## BaTiO3/Ca0.5Ba0.5SnO3 grown on SrTiO3(001)
an ML model of a dielectric-dependent hybrid+SOC results
remark: this method failed a lab check
conduction band offset E_c(Ba0.5Ca0.5SnO3) − E_c(BaTiO3): 0.20 eV

## scandium tin selenide Sc2SnSe [P-3, #147]
ML-r2SCAN results
bulk modulus B: 70 GPa